formula; space group; functional; result
monoclinic F2O2Te; P2_1/c; ML-r²SCAN+rVV10, quasi-harmonic to first order; average linear CTE at 300 K (r2SCAN) 18.2 ×10⁻⁶ K⁻¹
cubic Ba6GeMg23; Fm-3m; ML-r²SCAN, quasi-harmonic to first order; average linear CTE at 300 K (r2SCAN) 19.7 ×10⁻⁶ K⁻¹
orthorhombic MnO2S2SnTi; Imma; ML-r²SCAN, quasi-harmonic to first order; average linear CTE at 300 K (r2SCAN) 13.9 ×10⁻⁶ K⁻¹
K2TaNbO6; R3; ML-r2SCAN meta-GGA; direction-averaged coefficient of linear thermal expansion (CLTE) at 300 K 12.5 ×10⁻⁶ K⁻¹
cubic CeS2 (cerium disulfide); Fm-3m; ML-r2SCAN meta-GGA; direction-averaged coefficient of linear thermal expansion (CLTE) at 300 K 12.5 ×10⁻⁶ K⁻¹
hexagonal Mn2Sc3Si16Th6; P6_222; ML-r²SCAN, quasi-harmonic to first order; average linear CTE at 300 K (r2SCAN) 10.2 ×10⁻⁶ K⁻¹
La2CuAl; P21/m; ML-r²SCAN, quasi-harmonic to first order; average linear CTE at 300 K (r2SCAN) 11.8 ×10⁻⁶ K⁻¹
tetragonal O4Pb2Th; I4/mmm; ML-r²SCAN, quasi-harmonic to first order; average linear CTE at 300 K (r2SCAN) 9.7 ×10⁻⁶ K⁻¹
Al21Ge21B12Pt4; Cmmm; ML-r2SCAN meta-GGA; direction-averaged coefficient of linear thermal expansion (CLTE) at 300 K 8.1 ×10⁻⁶ K⁻¹
tetragonal AgAsIr2Pd6Sn6; P4/mmm; ML-r²SCAN, quasi-harmonic to first order; average linear CTE at 300 K (r2SCAN) 13.9 ×10⁻⁶ K⁻¹
Cd4OSe3; P-43m; ML-r²SCAN+rVV10; direction-averaged coefficient of linear thermal expansion (CLTE) at 300 K 3.5 ×10⁻⁶ K⁻¹
tetragonal Cu4FeMgO7; I4/mcm; ML-r2SCAN meta-GGA; direction-averaged coefficient of linear thermal expansion (CLTE) at 300 K 8.0 ×10⁻⁶ K⁻¹
rhombohedral B2O4Sn; R-3; ML-r²SCAN, quasi-harmonic to first order; average linear CTE at 300 K (r2SCAN) 9.7 ×10⁻⁶ K⁻¹
tetragonal Cu2SiTe4Zn; I-42m; ML-r²SCAN+rVV10; direction-averaged coefficient of linear thermal expansion (CLTE) at 300 K 9.1 ×10⁻⁶ K⁻¹
Sr3AlN; Pm-3m; ML-r²SCAN, quasi-harmonic to first order; average linear CTE at 300 K (r2SCAN) 14.3 ×10⁻⁶ K⁻¹
cubic Al16Sb15Si; I-43m; ML-r²SCAN, quasi-harmonic to first order; average linear CTE at 300 K (r2SCAN) 4.8 ×10⁻⁶ K⁻¹
rhombohedral As6Ni9P2Sn6; R32; ML-r²SCAN, quasi-harmonic to first order; average linear CTE at 300 K (r2SCAN) 12.6 ×10⁻⁶ K⁻¹
monoclinic GdTaO4 (gadolinium tantalate); C2/c; ML-r2SCAN meta-GGA; direction-averaged coefficient of linear thermal expansion (CLTE) at 300 K 8.8 ×10⁻⁶ K⁻¹
Sr4SiAt4; C2/m; ML-r²SCAN, quasi-harmonic to first order; average linear CTE at 300 K (r2SCAN) 19.0 ×10⁻⁶ K⁻¹
rhombohedral Br2C2Cd; R-3m; ML-r²SCAN, quasi-harmonic to first order; average linear CTE at 300 K (r2SCAN) 18.1 ×10⁻⁶ K⁻¹
Mn3SiB; P6mm; ML-r2SCAN meta-GGA; direction-averaged coefficient of linear thermal expansion (CLTE) at 300 K 10.6 ×10⁻⁶ K⁻¹
TlAsO3; P21; ML-r²SCAN+rVV10, quasi-harmonic to first order; average linear CTE at 300 K (r2SCAN) 19.4 ×10⁻⁶ K⁻¹
cubic AgCrCs2F6; Fm-3m; ML-r²SCAN, quasi-harmonic to first order; average linear CTE at 300 K (r2SCAN) 22.1 ×10⁻⁶ K⁻¹
trigonal Ga4Sb3Se4; P312; ML-r²SCAN+rVV10; direction-averaged coefficient of linear thermal expansion (CLTE) at 300 K 8.5 ×10⁻⁶ K⁻¹
tetragonal MgO4Rh2; P4_122; ML-r2SCAN meta-GGA; direction-averaged coefficient of linear thermal expansion (CLTE) at 300 K 5.1 ×10⁻⁶ K⁻¹
Ta14WN13; I4mm; ML-r²SCAN, quasi-harmonic to first order; average linear CTE at 300 K (r2SCAN) 5.0 ×10⁻⁶ K⁻¹
C8H15ClN2O; P-1; ML-r²SCAN+rVV10, quasi-harmonic to first order; average linear CTE at 300 K (r2SCAN) 25.0 ×10⁻⁶ K⁻¹
trigonal Mg2SSe; P3m1; ML-r2SCAN meta-GGA; direction-averaged coefficient of linear thermal expansion (CLTE) at 300 K 5.5 ×10⁻⁶ K⁻¹
monoclinic Ca2Cl2MgO3; P2_1/c; ML-r²SCAN, quasi-harmonic to first order; average linear CTE at 300 K (r2SCAN) 16.7 ×10⁻⁶ K⁻¹
Ti27B35O14; P-1; ML-r²SCAN, quasi-harmonic to first order; average linear CTE at 300 K (r2SCAN) 6.1 ×10⁻⁶ K⁻¹
monoclinic Br4NiSr; Pc; ML-r2SCAN meta-GGA; direction-averaged coefficient of linear thermal expansion (CLTE) at 300 K 22.9 ×10⁻⁶ K⁻¹
trigonal AsF2La2; P-3m1; ML-r²SCAN, quasi-harmonic to first order; average linear CTE at 300 K (r2SCAN) 13.4 ×10⁻⁶ K⁻¹